Ca2YVO6 (P2_1/c, no. 14) by ML-DFT-r2SCAN -> Fröhlich electron-phonon coupling parameter for holes 4
Cs2K4LaTmO6 (Pbca, no. 61) by ML-DFT-r2SCAN -> Fröhlich electron-phonon coupling parameter for holes 9
Na3Ca3GaP4 (I222, no. 23) by ML-r2SCAN+rVV10 and r2SCAN -> Fröhlich electron-phonon coupling parameter for holes 1.3
Bi2HgSe4 (R-3m, no. 166) by ML-DFT-r2SCAN -> Fröhlich electron-phonon coupling parameter for holes 1.0
Zn2ScFeO5 (P-1, no. 2) by ML-DFT-r2SCAN -> Fröhlich electron-phonon coupling parameter for holes 4
orthorhombic calcium silicon nitride by ML-DFT-r2SCAN -> Fröhlich electron-phonon coupling parameter for holes 4
HoWO4F (P-1, no. 2) by ML-DFT-r2SCAN -> Fröhlich electron-phonon coupling parameter for holes 7
Zn2P2S6 (R-3) by ML-r2SCAN+rVV10 and r2SCAN -> Fröhlich electron-phonon coupling parameter for holes 1.8
RbCaScS3 (P2_1/m, no. 11) by ML-r2SCAN+rVV10 and r2SCAN -> Fröhlich electron-phonon coupling parameter for holes 2.7
Sr2C (Fm-3m, no. 225) by ML-DFT-r2SCAN -> Fröhlich electron-phonon coupling parameter for holes 1.8
Rb8GeO6 (P6_3cm, no. 185) by ML-DFT-r2SCAN -> Fröhlich electron-phonon coupling parameter for holes 13
Ba7TaZn3F25 (P1) by ML-DFT-r2SCAN -> Fröhlich electron-phonon coupling parameter for holes 24
GaCoS3 (R-3, no. 148) by ML-r2SCAN+rVV10 and r2SCAN -> Fröhlich electron-phonon coupling parameter for holes 0.5
NiInGaSe4 (I-4) by ML-r2SCAN+rVV10 and r2SCAN -> Fröhlich electron-phonon coupling parameter for holes 0.8
BeCd4Te2Se4 (Cc, no. 9) by ML-r2SCAN+rVV10 and r2SCAN -> Fröhlich electron-phonon coupling parameter for holes 1.2
Sr2Y4Te7S (I-42d) by ML-r2SCAN+rVV10 and r2SCAN -> Fröhlich electron-phonon coupling parameter for holes 1.4